Estimates from a network trained on simulations for materials that may not exist:

According to ML-r²SCAN, the (11-20) surface plane of rhombohedral BeSc2P2 (R3m) has a surface formation energy of 1.45 J m⁻².